# Neural-network predictions for materials that may not exist (not simulated directly)

| Crystal | Functional | Film–substrate separation [Å] |
|---|---|---|
| FeB-type TiSi(210) covered by Cu(001) | ML-r²SCAN+rVV10 | 1.62 |
| Ru(0001) on WC-ended W2C(110) (ζ-Fe2N structure) | ML-r²SCAN+rVV10 | 1.50 |
| FeSi-type CoSi(110) covered by Nb(110) | ML-r²SCAN+rVV10 | 1.70 |
| zircon-type ZrSiO4(100) covered by Pd(001) | ML-r²SCAN+rVV10 | 1.81 |
| anti-rutile-type Ti2N(111) covered by Co(0001) | ML-r²SCAN+rVV10 | 2.02 |
| Mg(0001) on Ga2O3(0001) (corundum structure) | ML-r²SCAN+rVV10 | 1.51 |
| Pd(001) on Ta-ended TaN(10−11) (tungsten carbide structure) | ML-r²SCAN+rVV10 | 2.01 |
| wurtzite-type BeO(10−10) covered by Pt(111) | ML-r²SCAN+rVV10 | 2.39 |
| rock salt-type KBr(001) covered by Re(0001) | ML-r²SCAN+rVV10 | 2.95 |
| C40-type NbSi2(11−21) covered by Sb(0001) | ML-r²SCAN+rVV10 | 2.20 |
| Au(001) on C-ended W2C(110) (ζ-Fe2N structure) | ML-r²SCAN+rVV10 | 1.95 |
| Sc-terminated aluminium diboride-type ScB2(11−21) covered by Mo(110) | ML-r²SCAN+rVV10 | 1.88 |